Machine-learning estimates, not calculations

[ML-r2SCAN+rVV10] tetragonal MnIr(112)/orthorhombic Ti6Ge5(010) stack: ideal work of separation (W_sep) = 4.21 J/m2
[ML-r2SCAN+rVV10] orthorhombic ZrSi(010)/cubic RbAu(100) stack (remark: this method failed a lab check: work of separation): ideal work of separation (W_sep) = 1.12 J/m2
[ML-r2SCAN+rVV10] orthorhombic RuP2(010)/rhombohedral NaNO3(0001) stack: ideal work of separation (W_sep) = 1.35 J/m2
[ML-r2SCAN+rVV10] face-centered cubic Au(100)/tetragonal FePt(100) stack: ideal work of separation (W_sep) = 3.52 J/m2
[ML-r2SCAN+rVV10] AgMg(110) on NbN(110) (rock salt structure) (remark: this method has passed no lab check, and failed one on pairs that react): separation work = 2.51 J/m2
[ML-r2SCAN+rVV10] orthorhombic P2O5(100)/rhombohedral SrZrN2(10-14) stack: ideal work of separation (W_sep) = 0.63 J/m2
[ML-r2SCAN+rVV10] B2 ThTe(111)/L12 TmIn3(100) stack: ideal work of separation (W_sep) = 1.96 J/m2
[ML-r2SCAN+rVV10] Ce(001) on TiAl-ended Ti3AlN(111) (antiperovskite structure) (remark: this method has passed no lab check, and failed one on pairs that react): separation work = 2.82 J/m2
[ML-r2SCAN+rVV10] face-centered cubic Ag(111)/rhombohedral CaPdF6(01-12) stack (remark: this method failed a lab check: work of separation): ideal work of separation (W_sep) = 1.13 J/m2
[ML-r2SCAN+rVV10] tetragonal TiAl3(001)/mullite-type Bi2Al4O9(010) stack (remark: this method failed a lab check: work of separation): ideal work of separation (W_sep) = 1.63 J/m2
[ML-r2SCAN+rVV10] wurtzite-stannite Cu2ZnSiS4(010)/hexagonal GaS(0001) stack: ideal work of separation (W_sep) = 0.31 J/m2
[ML-r2SCAN+rVV10] Pnma FeB(001) on C2/m CuAl(001): ideal work of separation (W_sep) = 3.2 J/m2
[ML-r2SCAN+rVV10] Fd-3m LaPt2(110) on Im-3m Ta(110): ideal work of separation (W_sep) = 3.86 J/m2
[ML-r2SCAN+rVV10] β-Ta2N(11-2-1)/trigonal CaMg2Bi2(10-11) stack (remark: this method failed a lab check: work of separation): ideal work of separation (W_sep) = 1.35 J/m2
[ML-r2SCAN+rVV10] Im-3m Li(100) on P6/mmm SrPd5(11-21): ideal work of separation (W_sep) = 2.39 J/m2
[ML-r2SCAN+rVV10] hexagonal Ti(10-10)/tetragonal MoSi2(001) stack: ideal work of separation (W_sep) = 4.44 J/m2